1. As2CsScSe6 (space group P312), (10-10) surface plane: ML-r2SCAN+rVV10 VBM depth below vacuum 5.4 eV
2. P6/mmm TiB2(10-12) on Fm-3m ZrO2(111), fit 2: ML-r2SCAN+rVV10 (remark: this method failed a lab check) work of separation 2.3 J/m^2
3. B3C2CaMn6Tc (space group C2/m): ML-r2SCAN meta-GGA plasma energy ħω_p 2.0 eV
4. amorphous Si0.52Y0.25Ta0.23O1.99: ML-HSE06 hybrid DFT (remark: a learned potential made the glass) estimated band gap (tail states included) 5.2 eV
5. amorphous SiO2/HfO2 with a mixed-oxide dipole layer (75% Sn, 25% B): ML-r2SCAN meta-GGA (remark: a learned potential made the glass; this method failed a lab check; the HfO2 is largely crystalline) ΔV_T -0.04 V
6. F4Li2Zn (space group Fd-3m): ML-r2SCAN meta-GGA m_h* 4 m_0
7. amorphous S0.29As0.25Sb0.21Si0.14Ge0.11: ML-r2SCAN+D3 (remark: a learned potential made the glass) estimated bandgap without tail states 1.4 eV
8. Co3Sn9Mo3SO24 (space group C2/c): ML-r2SCAN meta-GGA optical dielectric constant 5.5